Predictions of a model fitted to DFT for possibly hypothetical materials:

Compound, Space group, System, Theory, Isotopically pure lattice thermal conductivity [W/(m K)]
Be2Tl10Cd3Te20, "I-4, no. 82", at T = 300 K, ML-r2SCAN+rVV10, 0.41